According to ML-r²SCAN+rVV10, hexagonal MoTe2(0001) on Mg4Ta2O9(0001) (remark: this method failed a lab check) has a work of separation (WoS) of 0.41 J/m^2.

At the ML-r²SCAN+rVV10 level, P63/mmc TaS2(0001) on Fm-3m Pd(111) (remark: this method failed a lab check) shows a work of separation (WoS) of 1.94 J/m^2.

According to ML-r²SCAN+rVV10, Ti(0001) on LaYO3(001) (remark: this method failed a lab check) has a work of separation (WoS) of 2.47 J/m^2.

According to ML-r²SCAN+rVV10, CaMgC2O6(10-11) on bcc W(110) (remark: this method failed a lab check) has a work of separation (WoS) of 1.06 J/m^2.

At the ML-r²SCAN+rVV10 level, Al(100) on Ir2P(110) (remark: this method failed a lab check) shows a work of separation (WoS) of 3.99 J/m^2.

At the ML-r²SCAN+rVV10 level, SrF2(110) on GaP(100) (remark: this method failed a lab check) shows a work of separation (WoS) of 0.67 J/m^2.

At the ML-r²SCAN+rVV10 level, Pt2Si(100) on Mo2C(010) (remark: this method failed a lab check) shows a work of separation (WoS) of 3.78 J/m^2.

At the ML-r²SCAN+rVV10 level, BaWO4(001) on CaAl4O7(100) (remark: this method failed a lab check) shows a work of separation (WoS) of 0.99 J/m^2.

At the ML-r²SCAN+rVV10 level, Pnma Cr3C(001) on P-4m2 InGaP2(100) [zincblende (110)] (remark: this method failed a lab check) shows a work of separation (WoS) of 3.37 J/m^2.

At the ML-r²SCAN+rVV10 level, Al(111) on Ag2BaSnSe4(010) (remark: this method failed a lab check) shows a work of separation (WoS) of 0.76 J/m^2.

At the ML-r²SCAN+rVV10 level, MgMoN2(10-12) on CuAlTe2(001) (remark: this method failed a lab check) shows a work of separation (WoS) of 1.35 J/m^2.

At the ML-r²SCAN+rVV10 level, Pt(110) on Ti3B4(001) (remark: this method failed a lab check) shows a work of separation (WoS) of 5.31 J/m^2.